SmBr₂ (space group Fm3̄m, no. 225), (110)-oriented surface / ML-DFT (r2SCAN) / scalar surface stress ½ Tr f (positive if tensile): 0.47 N/m
Hf₅W₂Tl₅ (space group C2/m, no. 12) / ML-DFT (r2SCAN) / volume: 21.9 Å3/atom
MoAu₂B₂ (space group P3̄m1, no. 164) / ML-DFT (r2SCAN) / E_coh: 5.04 eV per atom
Ag₂Nb₃TeSe₆ (space group Pm, no. 6) / ML-DFT (r2SCAN) / elastic constant C12: 38 GPa
BaRhPdAl₅ (space group Imm2, no. 44) / ML-DFT (r2SCAN) / lowest plasmon energy: 13.2 eV
Ta₆Pt₅Ru (space group Immm, no. 71) / ML-DFT (r2SCAN) / total magnetic moment per atom: 0.000 μB per atom
LiMg₂ScF₈ (space group Cmmm, no. 65) / ML-DFT (r2SCAN) / E_coh: 5.14 eV per atom
K₄UO₂(PO₄)₂ (space group P4₂/nmc, no. 137) / ML-DFT (r2SCAN) / average phonon frequency: 375 cm-1
RbMo₃Br₇ (space group Cc, no. 9), (201)-oriented surface / ML-r²SCAN+U+rVV10 / height of occupied surface states above the valence-band maximum (VBM): 0.214 eV
RuPd3 (space group P-31m) / ML-DFT (r2SCAN) / D(EF): 1.25 per eV per atom
Cs₂SrMg₂V₂I₁₂ (space group R3̄, no. 148) / ML-r²SCAN+U+rVV10 / electron mass m* in the basal (ab) plane: 5.1 m_e
BaIrIn6 (space group Immm) / ML-DFT (r2SCAN) / ε″ (interband, 0.75 eV): 44.6
Sr2Au3NiGe4 (space group P-4m2) / ML-DFT (r2SCAN) / vl: 3.60 km/s
Lu6IrO12 (space group R-3), at 300 K / ML-DFT (r2SCAN) / median mean free path of heat carriers: 52 nm
monoclinic double perovskite Sr₂InNbO₆, (101̄)-oriented surface / ML-DFT (r2SCAN) / estimated surface gap: 3.00 eV
ZrTiGe2 (space group Pbcm) / ML-DFT (r2SCAN) / D(EF): 0.304 per eV per atom
PrY₃Cu₁₂Se₁₆ (space group R3, no. 146) / ML-DFT (r2SCAN) / transverse wave speed cT: 2.05 km/s
Ba₂Fe₂As (space group R3̄m, no. 166) / ML-r²SCAN+rVV10 / elastic constant C12: 23 GPa
VB₂O₇ (space group Fdd2, no. 43) / ML-r²SCAN+U and HSE06 / elastic constant C13: 15 GPa
Ca₂ScMoO₆ (space group P2₁/c, no. 14) / ML-DFT (r2SCAN) / elastic constant C66: 103.3 GPa
La₃BiO₆ (space group Cmc2₁, no. 36), 300 K / ML-r²SCAN+U / lattice thermal conductivity including grain-boundary scattering (100 nm grains): 1.49 W m⁻¹ K⁻¹
TiRh₂Pt (space group P4/mmm, no. 123) / ML-DFT (r2SCAN) / reflectivity at 633 nm: 64.4 %
La₃SrP₅ (space group Cmcm, no. 63) / ML-DFT (r2SCAN) / lowest plasmon energy: 13.4 eV
Zn₂AlNbO₆ (space group Fm3̄m, no. 225) / ML-hybrid DFT (HSE06) / estimated minimum vertical gap between the valence and conduction bands: 4.40 eV